Estimates, from a fitted model

ML-estimated volume per atom [Å³ per atom]:
W3Na2O10 | 12.9
Cu3PIr3 | 13.2
AsSbSe | 25
B₃O₁₀W₂ | 11.4
Ga₂H₁₀N₂O₁₂S₄Zn₃ [C2/c] | 10.7
TbAl₉Fe₄Ge₆ (terbium aluminum iron germanide) | 15.5
In₃Pb₂Se₂ (indium lead selenide) | 28
F₄H₁₀O₂Si₄Ti | 12.5